Properties predicted by machine learning for known or invented materials (not calculations):

- FeSi3 on amorphous Al2O3: ML-r2SCAN (remark: a learned potential made the glass) work per unit area to separate the interface without relaxation 1.22 J/m²
- CoSb on amorphous ZrO2: ML-r2SCAN (remark: a learned potential made the glass) work per unit area to separate the interface without relaxation 0.16 J/m²
- NbTa on top of HfSiO₄: ML-r2SCAN (remark: a learned potential made the glass) work per unit area to separate the interface without relaxation 2.21 J/m²
- Zr3Nb on amorphous HfO2 with 2 O/nm² between them: ML-r2SCAN (remark: a learned potential made the glass) work per unit area to separate the interface without relaxation 3.68 J/m²